# Estimates from a network trained on simulations for real and hypothetical materials (not calculations)

When trigonal HfTlLiF6 (P-31c, trigonal) is calculated with ML-r2SCAN, the conduction-band effective mass is 0.96 m₀.